- Mg5Pt4 (space group I4/mmm), (114) surface: ML-RPBE adsorption energy of S by RPBE -1.5 eV
- ScMg2Zr4 (space group Cmmm, No. 65): ML-DFT-r2SCAN phonon-limited resistivity at 300 K 67 μΩ cm
- cubic TiN(100) on orthorhombic Ga(111): ML-r2SCAN+rVV10 (remark: this method failed a lab check) work of separation 1.1 J/m²
- interface between a-Er0.7Sc0.3O1.5 and GaN: ML-r2SCAN with hybrid band edges (remark: a learned potential made the glass; this method failed a lab check; 4f levels left out) electron barrier 1.5 eV
- ThS2 (space group Pnma, No. 62), Ru interstitial defect: an ML model of the study of a defect (r2SCAN+rVV10, against HSE06's band edges) (remark: further charges may be stable) defect's formation energy in mid-gap, under the growth that favours it 1.9 eV
- BaLa2S4 (space group I-42d, No. 122): ML-r2SCAN+rVV10 bulk modulus 66 GPa
- (101) Ta5CoAl2 surface (space group I4/mcm, No. 140): ML-DFT-r2SCAN surface energy 2.6 J/m2
- GaSb/InxGa1−xP (x = 0.9375) heterostructure, strained to AlAs0.75Sb0.25 (001): ML-HSE06+SOC (remark: this method failed a lab check) electron barrier from the first layer into the second -0.5 eV